Estimates, from a fitted model

Columns: ML-estimated Young's modulus [GPa]; ML-estimated modulus of compression [GPa]
Nd$_{2}$Mo$_{3}$O$_{12}$: 73 63
Ni1.29Pd2.71: 160 184
Rh$_{3}$Bi$_{2}$ (P$\bar{3}$m1): 130 135
Nd$_{9}$SiP$_{3}$O$_{23}$: 140 134
La1.2Y0.8O3 (P-3m1): 150 130
LiCoSiAsO6: 140 104
AlS: 53 31.9
Ti$_{0.1683}$Zr$_{0.0017}$Ta$_{0.79}$V$_{0.04}$C: 518 321
Tl$_{2}$YLi$_{3}$O$_{6}$: 110 99
ordered Zn$_{0.5}$Mg$_{0.5}$: 77 52
Al$_{0.65}$Ta$_{0.11}$Mo$_{0.24}$C$_{0.4}$S$_{0.6}$: 170 130
V$_{3}$Ti$_{2}$Li$_{2}$N$_{3}$: 230 148
CuSb$_{2}$: 80 71
Ti$_{0.1}$Zr$_{0.9}$B$_{2}$: 515 236
Yb3SbO7: 210 166
AgCdInSe3: 39 47.2